Output of a DFT surrogate for real and hypothetical materials:

[ML-r²SCAN+rVV10] PdRhSe3 (R-3m): formation energy = -0.4 eV per atom
[ML-r²SCAN+rVV10] Ibam Ba2ZnAs2(010) on C2/m AlNbO4(001) (remark: this method failed a lab check): work of separation = 0.6 J/m²
[ML-r²SCAN] SrBa2ZnO4 (Cmcm): bulk modulus = 80 GPa
[ML-r²SCAN+U] CaNiO3 (Pc): shear modulus = 65 GPa
[ML-r²SCAN] Pd2CuSi4(10-110) slab (R-3m): work function = 4.8 eV
[ML-HSE] Th(AsO4)F (C2/m): estimated band gap = 6.6 eV
[ML-HSE] CdGaTeAs (Pbam): estimated band gap = 0.9 eV
[ML-r²SCAN+rVV10 on a learned potential's paths] MgTe (F-43m), Te migration by the interstitial mechanism, path: the easiest: migration barrier = 0.3 eV